Calculated results with some random noise added

Within approximate DFT-HSE06, F on O's site next to N on O's site in HfO2 (space group Pca21) (remark: the host may rearrange around F_O–N_O(+6); F_O–N_O(+6) may not be converged; the host may rearrange around N_O(+5); N_O(+5) may not be converged) is found to have a pairing energy (isolated defects minus complex) for F_O (q = +1) + N_O (q = +5) ⇌ (F_O-N_O) (q = +6) of -1.05 eV.
Within approximate DFT-r2SCAN, migration of the F interstitial in θ-aluminum oxide (-1 charge state) is found to have a migration energy (E_m) parallel to [0 1 0] of 0.7 eV.
Within approximate DFT-HSE06, the V_C-B_C associate in carbon (space group Fd-3m) is found to have a pairing energy (isolated defects minus complex) for B_C (q = -1) + V_C (q = 0) ⇌ (B_C-V_C) (q = -1) of 1.51 eV.
Within approximate DFT-HSE06, the Ti_Zr-N_O associate in monoclinic zirconium dioxide is found to have a pairing energy (isolated defects minus complex) for N_O (q = -1) + Ti_Zr (q = -1) ⇌ (N_O-Ti_Zr) (q = -2) of -0.38 eV.